Estimates, from a fitted model

For each compound: ML-estimated linear thermal expansion coefficient [10⁻⁶/K]; ML-estimated volume per atom [Å³ per atom]; ML-estimated thermal conductivity [W/(cm K)]; ML-estimated melting point T_m [K]; ML-estimated formation enthalpy [eV per atom]
Fe0.43Co0.57, 9 11.62 1.14 1700 -0.10
PbTi0.88V0.12O3, 6.3 12.95 0.0179 1400 -2.46
FeAgPtCr0.95Ni0.05, 13 14.49 0.148 1400 -0.07
MgCuSiO4, 7.5 10.50 0.0416 1700 -2.51
CsSrCl3, 33 34.7 0.0105 1100 -2.66
Zn2Si [Fm-3m], 14 17.27 0.122 980 -0.05
Sr3CoGe2O6, 13 15.30 0.0181 1600 -2.36
TiSiF7, 19 12.76 0.0248 720 -3.47
Ti5O3, 10 11.61 0.087 2300 -2.20
CrNi3N4, 9 9.91 0.245 1500 -0.07
Ti2AlC0.8N0.2 [#194], 8 13.66 0.319 2200 -0.81
BRuO4, 7.8 10.34 0.150 1200 -1.65
HfNiN, 9 11.55 0.150 2100 -1.20
Y2.92Ca0.08GaO6, 10 13.45 0.0402 2300 -3.54
Cl4P, 32 27.9 0.0147 270 -0.76
SiH4, 33 13.79 0.069 100 0.03
Tl12Sb4S13, 22 27.4 0.00427 660 -0.37
Ba3Ca2In2S2O14, 13 14.24 0.0163 1700 -2.59
FeRu2, 9 13.12 0.475 2000 0.06
PO2 [#225], 21 13.43 0.056 600 -2.08
Ag2CuTaSe4, 12 25.9 0.0135 1100 -0.49
Yb3Ti2P3O16, 6.1 11.72 0.0327 1800 -3.25
Ba3Mn2Zn4Sb2P4, 15 23.7 0.0157 1500 -0.78
Sr3MgSb2O9, 10 12.84 0.0272 2000 -2.66
Ce0.087Ir0.493Rh0.36Se2, 9 19.24 0.0294 1500 -0.57
Ba2SnGe2, 17 31.4 0.055 1200 -0.64
La2Be2S5 [C2/c], 13 19.74 0.0158 1600 -1.90
Rb0.8K0.2H, 31 26.2 0.0188 730 -0.27
GdFe4Bi3O12, 9 12.50 0.0231 1400 -1.82
Ba3HfZr2O9, 7.1 14.70 0.0494 2900 -3.71
In3Ge9Sb7P2, 11 25.7 0.0184 740 -0.06
Na2CdSe2O6 [#166], 24 14.31 0.0156 970 -1.43